ML-r²SCAN+rVV10 gives glassy GaGeSe (atomic ratio Ga:Ge:Se = 23:48:29) (remark: a learned potential made the glass) a formation energy relative to the pure elements of -0.1 eV atom⁻¹.